ML-DFT (r2SCAN) gives a neutral S vacancy (V_S) in Ag2MgGeS4 [Pc, No. 7] (S-rich) an E_f of 2.1 eV.

ML-DFT (r2SCAN) gives a neutral U vacancy (V_U) in Ba2UO2(PO4)2 [P1, No. 1] (U-rich) an E_f of 15.6 eV.

ML-r²SCAN+U predicts that a neutral O vacancy in FeScTaO5 [Cmc21] (O-rich) has an E_f of 6.1 eV.

ML-r²SCAN+rVV10 predicts that a neutral S vacancy (V_S) in Sc5S6 [C2/m, No. 12] (S-rich) has an E_f of 4.7 eV.

ML-r²SCAN+rVV10 gives a neutral S vacancy (V_S) in Cu2InAlS4 [I-4, No. 82] (S-rich) an E_f of 2.7 eV.

ML-r²SCAN+U gives a neutral W vacancy in Ba2SrWO6 [R-3m] (W-rich) an E_f of 14.9 eV.

ML-r²SCAN+rVV10 predicts that a neutral Ga vacancy in Ba3Sm2YGaTe5S4 [P-1] (Ga-rich) has an E_f of 3.2 eV.

ML-DFT (r2SCAN) predicts that a neutral Hf vacancy in Hf6ON [R32] (Hf-rich) has an E_f of 3.2 eV.

ML-DFT-PBEsol gives a neutral O vacancy (V_O) in OAgGe2 [Cmcm, No. 63] (O-rich) an E_f of 3.1 eV.

ML-DFT (r2SCAN) predicts that a neutral Zn vacancy (V_Zn) in zinc metagermanate [R-3, No. 148] (Zn-rich) has an E_f of 6.7 eV.

ML-DFT (r2SCAN) predicts that a neutral Cu vacancy in CuNiMn2Te4 [I-42m] (Cu-rich) has an E_f of 0.7 eV.

ML-DFT (r2SCAN) gives a neutral Au vacancy (V_Au) in Ca3NbSn3W3Au12 [Pm, No. 6] (Au-rich) an E_f of 0.7 eV.